NaTaO3 (120)/Ru (0001) interface by ML-r2SCAN+rVV10 with HSE06 band edges -> Schottky barrier to the conduction band 0.5 eV
ZrNb3Al2C2 (Cm) by ML-DFT (r2SCAN) -> unscreened plasma frequency 3.2 eV
Ni3O9Te2 (P2_1/m) by ML-DFT (r2SCAN) -> r2SCAN high-frequency relative permittivity 4.5
InFe2Sc3 (P4/mmm) by ML-DFT (r2SCAN) -> predicted energy gap 0.0 eV
Cs4Fe2O5 (C2/c) by ML-hybrid DFT (HSE06) -> electronic contribution to the dielectric constant 3.3
Ta2MgN4 (P2_12_12_1), (010) surface by ML-DFT (r2SCAN) -> ionisation energy 5.4 eV
Al2NaRbTe4 (P4/nbm), (201) surface, from the bulk band edges by ML-r2SCAN+rVV10 -> ionisation energy 5.0 eV
Mn2LaO5 (Pbam) by ML-r2SCAN+U -> electron effective mass m* 6 m0
Zn0.6875Cd0.3125Se/In0.875Ga0.125P interface (substrate: In0.875Ga0.125P(001)) by ML-HSE06 with spin–orbit coupling (remark: this method failed a lab check) -> conduction band offset ΔE_c (positive if lower in the first layer) 0.0 eV
crystalline AgIr on top of Al2O3, with 2 interfacial O atoms per nm² by ML-DFT (r2SCAN) (remark: a learned potential made the glass; this method failed a lab check) -> eWF 5.3 eV
ThP (100) [Fm-3m] grown on Ni3Se2 (10-11) [R32], lattice match 2 by ML-r2SCAN+rVV10 (remark: this method failed a lab check) -> interfacial work of separation 1.6 J/m^2
NaGe (sodium germanide) (C2/c) by ML-G0W0 with spin-orbit coupling -> predicted energy gap 1.3 eV